Machine-learning estimates, not calculations

ordered zincblende InGaAs2 (space group P-4m2), migration of the Mn interstitial, singly positive by estimated r2SCAN meta-GGA -> migration barrier 0.5 eV
zircon-type ZrSiO4 (space group I41/amd), migration of the Ta interstitial, doubly positive by ML-estimated r2SCAN meta-GGA -> migration barrier 0.52 eV
rhombohedral lithium tantalate (space group R3c), migration of the Pt interstitial, doubly positive by surrogate r2SCAN meta-GGA -> migration barrier 1.94 eV
bulk 2H-tungsten disulfide (space group P63/mmc), migration of the Sn interstitial, doubly positive by ML-predicted r2SCAN meta-GGA -> migration barrier 1.44 eV
fcc iridium (space group Fm-3m), diffusion of Ir-site Ag via Ir vacancies by estimated r2SCAN meta-GGA -> migration barrier 2.5 eV
zincblende zinc sulfide (space group F-43m), diffusion of S-site As via S vacancies, singly negative by ML-estimated r2SCAN meta-GGA -> migration barrier 2.66 eV
tetragonal tin monoxide (space group P4/nmm), migration of the W interstitial, net charge 0 by surrogate r2SCAN meta-GGA -> migration barrier 1.44 eV
zincblende boron arsenide (space group F-43m), migration of the Hf interstitial, net charge +4 by estimated HSE06 hybrid DFT -> migration barrier 2.78 eV
rocksalt tantalum carbide (space group Fm-3m), diffusion of C-site Ga via C vacancies by ML-predicted r2SCAN meta-GGA -> migration barrier 4.36 eV
zincblende aluminum arsenide (space group F-43m), diffusion of As-site Br via As vacancies, triply positive by surrogate r2SCAN meta-GGA -> migration barrier 2.47 eV
bulk 2H-molybdenum disulfide (space group P63/mmc), migration of the vanadium interstitial, doubly positive by surrogate r2SCAN meta-GGA -> migration barrier 1.41 eV
ZnSe (space group F-43m), Ba migration by the vacancy mechanism, zinc-blende, on Zn's site, paired with a vacancy of Zn, charge -2 by ML-estimated HSE06 hybrid DFT -> migration barrier 1.87 eV